| compound | space group | functional | remark | result |
|---|---|---|---|---|
| Sr₄Sb₂O | I4/mmm, no. 139 | ML-r²SCANh | - | static dielectric constant 22.3 |
| IrGe(011) [Pnma] deposited on KAgO(110) [I4/mmm] | - | ML-r²SCAN+rVV10 with HSE06 band edges | this method failed a lab check | electron barrier 0.53 eV |
| La₂TiNaNb₂O₂ | P4̄m2, no. 115 | ML-HSE06 hybrid DFT | - | predicted band gap 0.00 eV |
| ordered Ge₀.₈₇₅Si₀.₁₂₅O₂ | Cmmm, no. 65 | ML-r²SCAN+rVV10 | - | mean electron effective mass 0.30 electron masses |